Surrogate-model predictions

We ran ML-r2SCAN+rVV10 on the Gd2BiO2 (103)/ZrSiSe (001) interface and found that its work of separation is 0.63 J/m².

We ran ML-r2SCAN+rVV10 on the TiSi (001)/NiSi2 (111) interface and found that its work of separation is 2.78 J/m².

When F-43m GaSb(111)A on P-3m1 CaCd2As2(0001) is calculated with ML-r2SCAN+rVV10, the work of separation is 0.65 J/m².

We ran ML-r2SCAN+rVV10 on the LiOH (001)/RbLaO2 (10-14) interface and found that its work of separation is 0.57 J/m².

When the CoSi (110)/cubic GeTe (100) interface is calculated with ML-r2SCAN+rVV10 (remark: this method failed a lab check: work of separation), the work of separation is 1.14 J/m².

We ran ML-r2SCAN+rVV10 on the Ta2C (0001)/TiGa3 (112) interface and found that its work of separation is 4.13 J/m².

When Pm-3n Nb3Te(100) on I4/mmm Ca4Bi2O(001) is calculated with ML-r2SCAN+rVV10 (remark: this method failed a lab check: work of separation), the work of separation is 1.26 J/m².

When Pm-3m PbTiO3(110) on I4/mcm KInTe2(211) is calculated with ML-r2SCAN+rVV10, the work of separation is 0.62 J/m².

We ran ML-r2SCAN+rVV10 on Cmcm BaPdS2(010) on Cccm SrGa2Te4(010) and found that its work of separation is 0.71 J/m².

We ran ML-r2SCAN+rVV10 on the ScS (100)/Cu (111) interface and found that its work of separation is 1.62 J/m².

When the Mo3Ge (110)/CaO (100) interface is calculated with ML-r2SCAN+rVV10 (remark: this method failed a lab check: work of separation), the work of separation is 1.77 J/m².

We ran ML-r2SCAN+rVV10 on Pmmn CuTe(001) on R3m ZrCl2(0001) (remark: this method failed a lab check: work of separation) and found that its work of separation is 0.24 J/m².